Surrogate-model predictions

Formula & Functional & Remark & W_sep [J m⁻²] \\
\hline
P63/mmc AuSn(10-11)/Pmn21 Ag3PS4(100) interface & surrogate r2SCAN+rVV10 & this method failed a lab check: work of separation & 0.8 \\
Pm-3m SrMg(110)/R-3m CdCN2(01-12) interface & surrogate r2SCAN+rVV10 & this method failed a lab check: work of separation & 1.2 \\
P-43m Cu3TaSe4(100)/Fd-3m ZnCr2O4(100) interface & surrogate r2SCAN+rVV10 & - & 1.2 \\
Fm-3m ScB12(110)/P-31m Ta2N(10-10) interface & surrogate r2SCAN+rVV10 & - & 4.5 \\
Fm-3m Au(111)/C2/c ZrMo2O8(20-1) interface & surrogate r2SCAN+rVV10 & this method failed a lab check: work of separation & 0.5 \\
Pm-3m YbIn(111) on Fm-3m La(100) & surrogate r2SCAN+rVV10 & - & 2 \\
R-3m BaGeF6(01-12)/P4/nmm LaCuOSe(100) interface & surrogate r2SCAN+rVV10 & - & 0.5 \\
P63/mmc Er(10-11) on Fd-3m PrMg2(110) & surrogate r2SCAN+rVV10 & - & 2.1 \\
Pm-3m TmTl(111)/R-3c InF3(0001) interface & surrogate r2SCAN+rVV10 & this method failed a lab check: work of separation & 3.2 \\
R-3m KSmS2(0001)/I4/mmm Ba2ZrO4(001) interface & surrogate r2SCAN+rVV10 & - & 0.4 \\
C2/m SrBi2O4(100)/I-42d CuAlTe2(110) interface & surrogate r2SCAN+rVV10 & - & 0.9 \\
P6/mmm FeSn(20-21)/P63/mcm Nb5N6(10-10) interface & surrogate r2SCAN+rVV10 & - & 2.5 \\
Pm-3m Sr3SnO(100) on Fm-3m Au(111) & surrogate r2SCAN+rVV10 & - & 2.1 \\
P63/mmc Mg(10-10)/Pm-3n Nb3Te(100) interface & surrogate r2SCAN+rVV10 & - & 2.3 \\
F-43m GaN(110) on F-43m SiGe(110) & surrogate r2SCAN+rVV10 & - & 2 \\
P6222 NbSi2(10-11)/Pnma ZrGe(001) interface & surrogate r2SCAN+rVV10 & - & 2.7 \\
Fm-3m Ir(100)/Pnma LaAsTe(101) interface & surrogate r2SCAN+rVV10 & this method failed a lab check: work of separation & 2 \\
P6422 TaSi2(10-10)/P-3m1 TiTe2(0001) interface & surrogate r2SCAN+rVV10 & - & 1.3 \\
I4/mcm Zr2Ni(101)/R-3m PdCoO2(01-12) interface & surrogate r2SCAN+rVV10 & - & 4.1 \\
Pb(111) on top of VC(001) & surrogate r2SCAN+rVV10 & this method has passed no lab check, and failed one on pairs that react & 0.9 \\
Zr(0001) on top of HfN(001) & surrogate r2SCAN+rVV10 & this method has passed no lab check, and failed one on pairs that react & 3.4 \\
Fm-3m ScB12(110)/Pm-3m LaZn(110) interface & surrogate r2SCAN+rVV10 & - & 3.6 \\
P-3m1 Sb2Te(0001)/Pm-3m LaB6(111) interface & surrogate r2SCAN+rVV10 & - & 0.6 \\
Cmcm NiB(010)/P63/m LaBr3(10-10) interface & surrogate r2SCAN+rVV10 & this method failed a lab check: work of separation & 0.4 \\
Fm-3m Co(100)/Pm-3m BaMoO3(110) interface & surrogate r2SCAN+rVV10 & - & 1.7 \\
Fm-3m Rh(110) on F-43m LuNiSb(110) & surrogate r2SCAN+rVV10 & this method failed a lab check: work of separation & 3.4 \\
Pm-3m CsPbCl3(110)/Fd-3m ZnAl2O4(110) interface & surrogate r2SCAN+rVV10 & - & 0.7 \\
Fm-3m Pt(100)/C2/c Nb2O5(100) interface & surrogate r2SCAN+rVV10 & this method failed a lab check: work of separation & 1.3 \\
R-3m CdCN2(01-12)/Cmc21 Zn2PN3(100) interface & surrogate r2SCAN+rVV10 & - & 0.8 \\
C2/m NbSb2(20-1)/P63/mmc Cd(10-10) interface & surrogate r2SCAN+rVV10 & - & 1.1 \\
Ti(0001) on top of Y-terminated YB2(0001) & surrogate r2SCAN+rVV10 & this method has passed no lab check, and failed one on pairs that react & 2.8 \\
P6/mmm CoSn(0001)/Pnnm PtGe2(101) interface & surrogate r2SCAN+rVV10 & - & 2.9 \\